# Neural-network predictions for materials that may not exist (not calculations)

compound & space group & method & conduction-electron spin splitting [meV] \\
\hline
triclinic Hg₁₄H₉LaN₂O₁₀ & P-1 & ML-r²SCAN + SOC & 0.0 \\
cubic Fr₂NaYF₆ & Fm-3m & ML-r²SCAN + SOC & 0.0 \\
monoclinic Y₆O₅F₈ & P2/c & ML-r²SCAN + SOC & 0.0 \\
rhombohedral Na₃Y₃ZrS₈ & R-3m & ML-r²SCAN + SOC & 0.0 \\